{"formula": "monoclinic titanium technetium nitride Ti2Tc2N3", "sg": "#12", "case": "(101) face", "xc": "ML-r²SCAN", "γ_surf [J/m²]": 1.61}
{"formula": "LaBi7S12", "sg": "P21/m", "case": "(011) surface", "xc": "ML-r2SCAN+rVV10", "γ_surf [J/m²]": 0.46}
{"formula": "rhombohedral Ga30CdP30S", "sg": "#146", "case": "(2-1-16) face", "xc": "ML-r²SCAN", "γ_surf [J/m²]": 0.91}
{"formula": "monoclinic TiSeS", "sg": "#14", "case": "(001) face", "xc": "ML-r2SCAN+rVV10", "γ_surf [J/m²]": 0.31}
{"formula": "Bi2O2Te", "sg": "P63/mmc", "case": "(10-10) surface", "xc": "ML-r2SCAN+rVV10", "γ_surf [J/m²]": 0.54}
{"formula": "monoclinic actinium silver sulfide AcAgS2", "sg": "#14", "case": "(102) face", "xc": "ML-r²SCAN", "γ_surf [J/m²]": 0.58}
{"formula": "hexagonal vanadium technetium arsenide VTcAs2", "sg": "#187", "case": "(10-11) face", "xc": "ML-r²SCAN", "γ_surf [J/m²]": 1.41}
{"formula": "orthorhombic lanthanum yttrium gold silicide LaYAuSi3", "sg": "#69", "case": "(110) face", "xc": "ML-r²SCAN", "γ_surf [J/m²]": 1.15}
{"formula": "hexagonal Sm2CdO3CN2", "sg": "#187", "case": "(11-22) face", "xc": "ML-r2SCAN+rVV10", "γ_surf [J/m²]": 1.04}
{"formula": "triclinic ordered Na0.125Li0.875BO2", "sg": "#1", "case": "(011) face", "xc": "ML-r²SCAN", "γ_surf [J/m²]": 0.65}
{"formula": "orthorhombic bismuth antimonide BiSb3", "sg": "#25", "case": "(010) face", "xc": "ML-r2SCAN+rVV10", "γ_surf [J/m²]": 0.43}
{"formula": "monoclinic intermetallic Sr3PdSn3", "sg": "#12", "case": "(001) face", "xc": "ML-r²SCAN", "γ_surf [J/m²]": 0.58}
{"formula": "PC", "sg": "P31m", "case": "(10-12) surface", "xc": "ML-r²SCAN", "γ_surf [J/m²]": 1.66}
{"formula": "orthorhombic intermetallic Zr2Ga3", "sg": "#59", "case": "(111) face", "xc": "ML-r²SCAN", "γ_surf [J/m²]": 1.65}
{"formula": "hexagonal Zr4N3S", "sg": "#194", "case": "(20-21) face", "xc": "ML-DFT-LDA", "γ_surf [J/m²]": 2.06}
{"formula": "hexagonal intermetallic NiZr2Ga6", "sg": "#191", "case": "(11-26) face", "xc": "ML-r²SCAN", "γ_surf [J/m²]": 1.14}